Rough figures, taken from calculations and perturbed at random

A nearest-neighbor Al_Hf–F_O pair in monoclinic HfO2 (space group P21/c) was studied in approximate HSE, where its complex binding energy for Al_Hf^{×} + F_O^{•} → (Al_Hf-F_O)^{•} (positive means attraction) equals -0.24 eV.